Machine-learning estimates for materials that may not exist.

GaAs0.125P0.875/Al0.125Ga0.875As0.875Sb0.125 on InP(110)
functional: ML-HSE06 + spin-orbit coupling
remark: this method failed a lab check
VBM of GaAs0.125P0.875 relative to Al0.125Ga0.875As0.875Sb0.125: -0.24 eV

GaSb/MgSe0.625Te0.375 heterojunction, (001) orientation, at the in-plane lattice constant of AlAs0.25Sb0.75
functional: ML-HSE06 + spin-orbit coupling
remark: this method failed a lab check
VBM of GaSb relative to MgSe0.625Te0.375: 1.80 eV

Si0.28125Ge0.71875/Si0.21875Ge0.78125 heterojunction, (001) orientation, at the in-plane lattice constant of Si0.59Ge0.41
functional: ML-HSE06 + spin-orbit coupling
remark: this method failed a lab check
VBM of Si0.28125Ge0.71875 relative to Si0.21875Ge0.78125: -0.06 eV

In0.3125Al0.3125Ga0.375N/Mg0.1875Zn0.8125O heterojunction, (0001) orientation, at the in-plane lattice constant of In0.3125Al0.6875N
functional: ML-HSE06 + spin-orbit coupling
remark: this method failed a lab check
VBM of In0.3125Al0.3125Ga0.375N relative to Mg0.1875Zn0.8125O: 0.17 eV

InP/Al0.25Ga0.75Sb on Al0.4375Ga0.5625Sb(001)
functional: ML-HSE06 + spin-orbit coupling
remark: this method failed a lab check
VBM of InP relative to Al0.25Ga0.75Sb: -0.68 eV

GaAs/In0.625Al0.125Ga0.25As0.5P0.5 heterojunction, (110) orientation, at the in-plane lattice constant of In0.25Al0.75P
functional: ML-HSE06 + spin-orbit coupling
remark: this method failed a lab check
VBM of GaAs relative to In0.625Al0.125Ga0.25As0.5P0.5: 0.10 eV

In0.4375Al0.5625As0.5625P0.4375/AlAs0.6875Sb0.3125 heterojunction, (001) orientation, at the in-plane lattice constant of InP
functional: ML-HSE06 + spin-orbit coupling
remark: this method failed a lab check
VBM of In0.4375Al0.5625As0.5625P0.4375 relative to AlAs0.6875Sb0.3125: -0.29 eV

Cd0.125Zn0.875S/Ge heterojunction, (001) orientation, at the in-plane lattice constant of Ge
functional: ML-HSE06 + spin-orbit coupling
remark: this method failed a lab check
VBM of Cd0.125Zn0.875S relative to Ge: -1.85 eV

Cd0.75Mg0.25Se/In0.9375Al0.0625P heterojunction, (001) orientation, at the in-plane lattice constant of GaSb
functional: ML-HSE06 + spin-orbit coupling
remark: this method failed a lab check
VBM of Cd0.75Mg0.25Se relative to In0.9375Al0.0625P: -0.69 eV

In0.375Al0.625P0.9375Sb0.0625/ZnSe0.375Te0.625 heterojunction, (110) orientation, at the in-plane lattice constant of Ge
functional: ML-HSE06 + spin-orbit coupling
remark: this method failed a lab check
VBM of In0.375Al0.625P0.9375Sb0.0625 relative to ZnSe0.375Te0.625: -0.45 eV

In0.5625Ga0.4375As/In0.1875Al0.8125As0.9375Sb0.0625 heterojunction, (001) orientation, at the in-plane lattice constant of InP
functional: ML-HSE06 + spin-orbit coupling
remark: this method failed a lab check
VBM of In0.5625Ga0.4375As relative to In0.1875Al0.8125As0.9375Sb0.0625: 0.27 eV

In0.4375Ga0.5625As0.9375P0.0625/Cd0.4375Mg0.5625Se heterojunction, (001) orientation, at the in-plane lattice constant of In0.375Al0.625As
functional: ML-HSE06 + spin-orbit coupling
remark: this method failed a lab check
VBM of In0.4375Ga0.5625As0.9375P0.0625 relative to Cd0.4375Mg0.5625Se: 1.25 eV

In0.6875Al0.25Ga0.0625As/Al0.25Ga0.75As0.25Sb0.75 heterojunction, (001) orientation, at the in-plane lattice constant of InP
functional: ML-HSE06 + spin-orbit coupling
remark: this method failed a lab check
VBM of In0.6875Al0.25Ga0.0625As relative to Al0.25Ga0.75As0.25Sb0.75: -0.63 eV

Si0.21875Ge0.78125/Cd0.3125Mg0.6875S0.9375Se0.0625 heterojunction, (001) orientation, at the in-plane lattice constant of GaAs
functional: ML-HSE06 + spin-orbit coupling
remark: this method failed a lab check
VBM of Si0.21875Ge0.78125 relative to Cd0.3125Mg0.6875S0.9375Se0.0625: 2.35 eV

Al0.9375Ga0.0625P0.75Sb0.25/Al0.3125Ga0.6875As heterojunction, (001) orientation, at the in-plane lattice constant of AlAs0.25Sb0.75
functional: ML-HSE06 + spin-orbit coupling
remark: this method failed a lab check
VBM of Al0.9375Ga0.0625P0.75Sb0.25 relative to Al0.3125Ga0.6875As: -0.18 eV

In0.75Al0.25P/In0.375Ga0.625P heterojunction, (001) orientation, at the in-plane lattice constant of GaAs
functional: ML-HSE06 + spin-orbit coupling
remark: this method failed a lab check
VBM of In0.75Al0.25P relative to In0.375Ga0.625P: -0.07 eV

Cd0.875Mg0.125S/GaP heterojunction, (001) orientation, at the in-plane lattice constant of GaAs
functional: ML-HSE06 + spin-orbit coupling
remark: this method failed a lab check
VBM of Cd0.875Mg0.125S relative to GaP: -1.14 eV

In0.125Ga0.875As/In0.0625Al0.9375As heterojunction, (001) orientation, at the in-plane lattice constant of GaAs
functional: ML-HSE06 + spin-orbit coupling
remark: this method failed a lab check
VBM of In0.125Ga0.875As relative to In0.0625Al0.9375As: 0.56 eV

Si0.375Ge0.625/Si0.5Ge0.5 heterojunction, (110) orientation, at the in-plane lattice constant of Si0.955Ge0.045
functional: ML-HSE06 + spin-orbit coupling
remark: this method failed a lab check
VBM of Si0.375Ge0.625 relative to Si0.5Ge0.5: 0.15 eV

Al0.8125Ga0.1875As0.9375P0.0625/In0.4375Ga0.5625As heterojunction, (110) orientation, at the in-plane lattice constant of GaAs
functional: ML-HSE06 + spin-orbit coupling
remark: this method failed a lab check
VBM of Al0.8125Ga0.1875As0.9375P0.0625 relative to In0.4375Ga0.5625As: -0.69 eV

Zn0.875Mg0.125Se/Al0.3125Ga0.6875As on GaAs(001)
functional: ML-HSE06 + spin-orbit coupling
remark: this method failed a lab check
VBM of Zn0.875Mg0.125Se relative to Al0.3125Ga0.6875As: -0.87 eV

In0.5Ga0.5P/In0.4375Ga0.5625As0.9375Sb0.0625 on GaAs(110)
functional: ML-HSE06 + spin-orbit coupling
remark: this method failed a lab check
VBM of In0.5Ga0.5P relative to In0.4375Ga0.5625As0.9375Sb0.0625: -0.79 eV

AlSb/In0.5625Al0.4375As0.4375Sb0.5625 heterojunction, (110) orientation, at the in-plane lattice constant of GaSb
functional: ML-HSE06 + spin-orbit coupling
remark: this method failed a lab check
VBM of AlSb relative to In0.5625Al0.4375As0.4375Sb0.5625: -0.01 eV

Si0.59375Ge0.40625/Si0.9375Ge0.0625 heterojunction, (110) orientation, at the in-plane lattice constant of Ge
functional: ML-HSE06 + spin-orbit coupling
remark: this method failed a lab check
VBM of Si0.59375Ge0.40625 relative to Si0.9375Ge0.0625: 0.17 eV